Predictions of a model fitted to DFT for materials that may not exist:

| crystal | theory | remark | result |
|---|---|---|---|
| R-3m RbErO2(10-11) on P63/mmc MoTe2(0001) | ML-r2SCAN+rVV10 with HSE06 band edges | 4f levels left out | VBM of RbErO2 relative to MoTe2 -0.52 eV |
| cubic SrO(100) deposited on orthorhombic Sr2SnS4(100) | ML-r2SCAN+rVV10 with HSE06 band edges | - | VBM of SrO relative to Sr2SnS4 0.34 eV |
| P-4m2 InGaP2(100) [zincblende (110)] on P-3m1 CaCd2Sb2(0001) | ML-r2SCAN+rVV10 with HSE06 band edges | - | VBM of InGaP2 relative to CaCd2Sb2 -0.73 eV |
| rhombohedral KPrS2(10-14) deposited on rhombohedral TlBiTe2(10-11) | ML-r2SCAN+rVV10 with HSE06 band edges | 4f levels left out | VBM of KPrS2 relative to TlBiTe2 -1.40 eV |
| chalcopyrite CuInTe2(110) deposited on cubic HfO2(110) | ML-r2SCAN+rVV10 with HSE06 band edges | - | VBM of CuInTe2 relative to HfO2 3.06 eV |
| rocksaline MgMoN2(0001) deposited on tetragonal Ba3SiO5(110) | ML-r2SCAN+rVV10 with HSE06 band edges | - | VBM of MgMoN2 relative to Ba3SiO5 3.43 eV |
| cubic MgRh2O4(111) deposited on cubic SrTiO3(100), fit 3 | ML-r2SCAN+rVV10 with HSE06 band edges | - | VBM of MgRh2O4 relative to SrTiO3 0.83 eV |
| Pm-3m KMgF3(110) on R-3m RbTmO2(0001), fit 2 | ML-r2SCAN+rVV10 with HSE06 band edges | 4f levels left out | VBM of KMgF3 relative to RbTmO2 -7.11 eV |
| cubic BaF2(110) deposited on orthorhombic CsO(011) | ML-r2SCAN+rVV10 with HSE06 band edges | - | VBM of BaF2 relative to CsO -5.19 eV |
| P-3m1 CaI2(0001) on I-42d AgGaSe2(103) | ML-r2SCAN+rVV10 with HSE06 band edges | - | VBM of CaI2 relative to AgGaSe2 -0.92 eV |
| orthorhombic La4O4Se3(110) deposited on tetragonal HgCdTe2(100) [zincblende (110)], fit 2 | ML-r2SCAN+rVV10 with HSE06 band edges | - | VBM of La4O4Se3 relative to HgCdTe2 -0.64 eV |
| P63/mmc LiO(11-20) on R-3m SmSI(0001) | ML-r2SCAN+rVV10 with HSE06 band edges | 4f levels left out | VBM of LiO relative to SmSI 0.54 eV |
| R-3m SrCN2(11-20) on P63/mmc WS2(0001) | ML-r2SCAN+rVV10 with HSE06 band edges | - | VBM of SrCN2 relative to WS2 0.38 eV |
| orthorhombic BaNb2O6(001) deposited on cubic MgAl2O4(100) | ML-r2SCAN+rVV10 with HSE06 band edges | - | VBM of BaNb2O6 relative to MgAl2O4 0.42 eV |
| orthorhombic Ca2Sn(100) deposited on cubic BeS(100) | ML-r2SCAN+rVV10 with HSE06 band edges | - | VBM of Ca2Sn relative to BeS 3.12 eV |
| tetragonal Ba2OTe(001) deposited on tetragonal CuBSe2(101), fit 2 | ML-r2SCAN+rVV10 with HSE06 band edges | - | VBM of Ba2OTe relative to CuBSe2 -0.53 eV |
| perovskite YScO3(100) deposited on trigonal CdAs2O6(10-12), fit 2 | ML-r2SCAN+rVV10 with HSE06 band edges | - | VBM of YScO3 relative to CdAs2O6 0.74 eV |
| cubic KMgF3(100) deposited on cubic MnSe(100) | ML-r2SCAN+rVV10 with HSE06 band edges | - | VBM of KMgF3 relative to MnSe -6.00 eV |
| R-3m Sb2Te3(0001) on Cmcm KCuO2(110) | ML-r2SCAN+rVV10 with HSE06 band edges | - | VBM of Sb2Te3 relative to KCuO2 1.17 eV |
| tetragonal AgAlS2(101) deposited on trigonal MgBr2(0001) | ML-r2SCAN+rVV10 with HSE06 band edges | - | VBM of AgAlS2 relative to MgBr2 1.56 eV |
| orthorhombic CaH2(100) deposited on tetragonal K2PtCl4(201) | ML-r2SCAN+rVV10 with HSE06 band edges | - | VBM of CaH2 relative to K2PtCl4 1.11 eV |
| rhombohedral RbSmS2(0001) deposited on cubic Mg2Sn(111) | ML-r2SCAN+rVV10 with HSE06 band edges | 4f levels left out | VBM of RbSmS2 relative to Mg2Sn -0.78 eV |
| rock-salt MgO(100) deposited on tetragonal SrS2(100), fit 4 | ML-r2SCAN+rVV10 with HSE06 band edges | - | VBM of MgO relative to SrS2 -1.99 eV |
| fluorite CaF2(111) deposited on palmierite-type Ba3V2O8(0001) | ML-r2SCAN+rVV10 with HSE06 band edges | - | VBM of CaF2 relative to Ba3V2O8 -3.38 eV |